These calculated values have been blurred a little, so none is exact.

Modelling orthorhombic ScAlN2(110) [wurtzite (10-10)]/tetragonal CoF2(110) with approximate r²SCAN+rVV10 with HSE06 band edges, one finds that the valence band offset (ScAlN2 relative to CoF2) is about 1.43 eV.
Going by approximate r²SCAN (Ansatz, unrelaxed), the segregation energy E_seg from the bulk for As for Si in plane 2 (site 7, with 2 Ti and 4 Si as neighbours) at a contact of amorphous Ti0.50Si0.50 on Si, wide sample 1 should be -0.25 eV.
The table lists the approximate r²SCAN+rVV10 work of interfacial separation for cubic Cr(110) deposited on cubic CdS(110) (remark: this method failed a lab check: work of separation) as 2.37 J m-2.
The approximate r²SCAN (VASP, on a learned potential's structure, coarse mesh) functional places the grain boundary segregation energy per defect for a Σ11(113) grain boundary in Mo with C in hole 2 at -1.92 eV.
The migration barrier within the (1 0 -1) plane for vacancy-mediated aluminum diffusion on the titanium sublattice in anatase TiO2 (I4_1/amd, 5- charge state) (remark: The guest and the vacancy have formal charges of one sign, so they may repel, and be kept together only by the definition), according to approximate r2SCAN, is about 2.05 eV.
Turning to a MoTe2/arsenene heterobilayer (remark: this method failed a lab check: barrier for holes), the approximate r²SCAN+rVV10 with HSE06 band edges valence band offset (arsenene relative to MoTe2) amounts to about -1.19 eV.
The conduction band offset (ErAuSn relative to AlInAs2) obtained with approximate r²SCAN+rVV10 with HSE06 band edges for cubic ErAuSn(110)/tetragonal AlInAs2(112) [zincblende (110)] (remark: 4f levels left out) is -0.35 eV.
System: Al on Ga's site next to Ca on Ga's site in wurtzite GaN (P63mc); functional: approximate HSE06; binding energy E_b (positive if bound) for neutral defects: about 0.52 eV.
With exchange and correlation described by approximate r²SCAN+rVV10, the work of interfacial separation for rhombohedral TeO3(01-12) deposited on cubic GaP(110) is about 2.41 J m-2.
We consider the silicon–magnesium complex (Si_Zr–Mg_Zr) in monoclinic ZrO2 (P2_1/c) (remark: the host may rearrange around Mg_Zr–Si_Zr(+1); a lower state of Mg_Zr–Si_Zr(+1) may be missing; the host may rearrange around Mg_Zr–Si_Zr(0)), for which the approximate r2SCAN (+1/0) CTL above the VBM is 0.5 eV.
For Mg substituting for Ge or Si at the Si0.5Ge0.5/Si(001) heterointerface (1.69×10¹⁴ per cm²) (remark: the alloy is an ordered stand-in), the substitutional impurity energy on the germanium site in the bulk region of Si0.5Ge0.5, referenced to the principal interface site expected from approximate r2SCAN is 0.04 eV.
If approximate r2SCAN is used for vacancy-mediated platinum diffusion on the titanium sublattice in TiN, the resulting migration barrier for 3D percolation is 3.72 eV.
For YOBr on MoSi2N4 (remark: this method failed a lab check: barrier for holes), approximate r²SCAN+rVV10 with HSE06 band edges gives the valence band offset (MoSi2N4 relative to YOBr) as 2.56 eV.
Estimated segregation energy from bulk Si for Ga substituting for Ge or Si at the Si0.5Ge0.5/Si(001) heterointerface (1.69×10¹⁴ per cm²) (remark: the alloy is an ordered stand-in) (approximate HSE06): about -0.27 eV.
